# Learned estimates of DFT results for materials that may not exist (not first-principles results)

cubic AlCuIrNb (space group F4̄3m), Al_Ir–Ir_Al double antisite, charge: 0; ML-r²SCAN; site-exchange energy for two neighboring atoms 1.77 eV
trigonal O₄SnTi (space group P3₁21), Ti_Sn–Sn_Ti double antisite, charge: 0; ML-r²SCAN; site-exchange energy for two neighboring atoms 0.15 eV
rhombohedral Rh₈Se₉ (space group R3̄m), Rh_Se–Se_Rh double antisite, charge: 0; ML-r²SCAN+rVV10; site-exchange energy for two neighboring atoms 3.02 eV
monoclinic Al₂₀LaMgTa (space group P2₁/m), Al_Ta–Ta_Al double antisite, charge: 0; ML-r²SCAN; site-exchange energy for two neighboring atoms 1.25 eV
ZrNb3Si2C2 (space group P3m1), Nb and Zr on each other's sites, charge: 0; ML-r²SCAN; site-exchange energy for two neighboring atoms -0.19 eV
cubic GaLaMgY (space group F4̄3m), Mg_Y–Y_Mg double antisite, charge: 0; ML-r²SCAN; site-exchange energy for two neighboring atoms 0.47 eV
triclinic Pd₁₃Se₂ (space group P1̄), Se_Pd–Pd_Se double antisite, charge: 0; ML-r²SCAN; site-exchange energy for two neighboring atoms 1.51 eV
rhombohedral CaHfLu₆O₁₈Sr₆ (space group R3̄), Ca_Sr–Sr_Ca double antisite, charge: 0; ML-r²SCAN; site-exchange energy for two neighboring atoms 0.12 eV